Estimated by a model fitted to DFT

* monoclinic HfO2 in P21/c, single Li atom replacing Hf paired with the O interstitial at nearest-neighbour distance: surrogate HSE06 reaction energy gain for Li_Hf(0) + O_i(0) → Li_Hf–O_i(0) 1.75 eV
* beta-Si3N4, P_Si-K_i pair: ML-HSE06 binding energy in the neutral charge state 3.8 eV
* wurtzite GaN, Se on N's site next to Sn on Ga's site: estimated HSE06 pair binding energy (Se_N(+1) + Sn_Ga(+1) + e⁻ → Se_N–Sn_Ga(+1)) -0.79 eV
* alpha-Al2O3 in R-3c, first-neighbour pair formed by Cl at an interstitial site and Be occupying one Al site: ML-estimated HSE06 binding energy (positive if they attract) (Be_Al(-1) + Cl_i(+1) → Be_Al–Cl_i(0)) 1.55 eV
* rutile SnO2 in P42/mnm, Ge_Sn substitutional defect with P at a site normally held by Sn as its nearest neighbour: ML-estimated HSE06 (remark: shallow levels aren't counted) energy of the +2/+1 transition above the valence band top 0.34 eV
* quartz (SiO2) in P3221, C at an O site next to interstitial O: ML-HSE06 binding energy of the +1 complex 5.59 eV
* monoclinic ZrO2, C on Zr's site next to Sr on Zr's site: ML-estimated HSE06 pair binding energy for a Fermi level at the conduction band's bottom -0.75 eV
* 4H-SiC, complex of Ge at a Si site and Lu in place of one C atom: ML-estimated HSE06 stabilization energy of the pair in Ge_Si(0) + Lu_C(0) → Ge_Si–Lu_C(0) 0.24 eV
* C in Fd-3m, nearest-neighbour pair of one F atom in an interstitial position and C at an interstitial site: surrogate HSE06 energy released by the reaction C_i(+1) + F_i(-1) + h⁺ → C_i–F_i(+1) 3.06 eV